formula & symmetry & system & method & remark & ionization energy [eV] \\
\hline
orthorhombic PbTbCuSe$_{3}$(111) surface & Pnma, No. 62 & - & ML-DFT (r2SCAN) & 4f levels left out & 4.74 \\
orthorhombic In$_{4}$MoO$_{8}$(010) surface & Cmmm, No. 65 & - & ML-r2SCAN+U+rVV10 & - & 5.38 \\
monoclinic C$_{4}$H$_{6}$O$_{7}$Sr(010) surface & P2$_{1}$, No. 4 & - & ML-DFT (r2SCAN) & - & 6.43 \\
monoclinic Y$_{2}$Hf$_{9}$In$_{6}$N$_{20}$(010) surface & P2$_{1}$/c, No. 14 & - & ML-DFT (r2SCAN) & - & 4.39 \\
Si3AsN3 & Cc & (010) surface & ML-DFT (r2SCAN) & - & 5.67 \\
hexagonal InVCl$_{3}$(10-11) surface & P6$_{3}$/mmc, No. 194 & - & ML-r2SCAN+rVV10 & - & 4.75 \\
CsLiMgS2 & I-4m2 & (103) surface & ML-r2SCAN+rVV10 & - & 4.56 \\
monoclinic Al$_{2}$InGaGe$_{2}$O$_{10}$(102) surface & P2$_{1}$/c, No. 14 & - & ML-DFT (r2SCAN) & - & 7.37 \\
CeZn3P3O12 & C2 & (11-1) surface & ML-r2SCAN+rVV10 & - & 5.09 \\
La2As3P3H12O12 & P1 & (010) surface & ML-DFT (r2SCAN) & - & 6.22 \\
Li2BeSiTe4 & I-42m & (001) surface & ML-DFT (r2SCAN) & - & 4.15 \\
monoclinic potassium tetraiodoaurate (KAuI$_{4}$) & C2/c, No. 15 & (110) surface plane & ML-r2SCAN+D4 & - & 6.17 \\
orthorhombic CdTaSbO$_{6}$(010) surface & Pna2$_{1}$, No. 33 & - & ML-DFT (r2SCAN) & - & 7.23 \\
tetragonal Li$_{2}$HfN$_{2}$(112) surface & I4$_{1}$/acd, No. 142 & - & ML-DFT (r2SCAN) & - & 3.15 \\
BaSr2Mg2Ge2N6 & P-1 & (2-11) surface & ML-DFT (r2SCAN) & - & 2.85 \\
BSI & P3m1 & (11-20) surface & ML-r2SCAN+rVV10 & - & 5.63 \\
tetragonal LiGa$_{4}$P$_{3}$Te$_{2}$(001) surface & I-4m2, No. 119 & - & ML-r2SCAN+rVV10 & - & 3.12 \\
trigonal TlRuTeO$_{6}$(0001) surface & P312, No. 149 & - & ML-DFT (PBEsol) & - & 5.35 \\
orthorhombic NdInSiO$_{5}$(201) surface & Pbam, No. 55 & - & ML-DFT (r2SCAN) & 4f levels left out & 6.15 \\
GeSe & R-3m & (0001) surface & ML-r2SCAN+rVV10 & - & 4.60 \\
orthorhombic Er$_{2}$TiS$_{5}$(101) surface & Pnma, No. 62 & - & ML-r2SCAN+rVV10 & 4f levels left out & 5.80 \\
monoclinic K$_{2}$RuO$_{3}$(10-1) surface & C2/m, No. 12 & - & ML-DFT (r2SCAN) & - & 2.51 \\
orthorhombic LiAlSi$_{3}$C$_{4}$(010) surface & Pmn2$_{1}$, No. 31 & - & ML-DFT (r2SCAN) & - & 3.21 \\
monoclinic GaAl$_{2}$Te$_{3}$(010) surface & C2/m, No. 12 & - & ML-DFT (r2SCAN) & - & 5.27 \\
trigonal CdZnP$_{2}$S$_{6}$(11-20) surface & P-31c, No. 163 & - & ML-r2SCAN+rVV10 & - & 6.16 \\
rhombohedral Sr$_{3}$LaMn$_{2}$Ti$_{2}$O$_{12}$(0001) surface & R-3m, No. 166 & - & ML-r2SCAN+U & - & 4.07 \\
rhombohedral SnHfO$_{3}$(0001) surface & R-3, No. 148 & - & ML-DFT (r2SCAN) & - & 5.26 \\
orthorhombic aluminum chromate (Al$_{2}$Cr$_{3}$O$_{12}$) & Pbcn, No. 60 & (100) surface plane & ML-r2SCAN+U+rVV10 & - & 8.48 \\
monoclinic KCrSi$_{2}$O$_{6}$(110) surface & C2/c, No. 15 & - & ML-r2SCAN+U & - & 5.60 \\
rhombohedral Ba$_{2}$Sr$_{2}$Zn$_{3}$P$_{3}$F$_{5}$(0001) surface & R-3m, No. 166 & - & ML-DFT (r2SCAN) & - & 2.59 \\
RbBiUO6 & Imma & (101) surface & ML-DFT (r2SCAN) & - & 5.14 \\
hexagonal ScZn$_{3}$P$_{3}$(0001) surface & P6$_{3}$/mmc, No. 194 & - & ML-DFT (r2SCAN) & - & 4.48 \\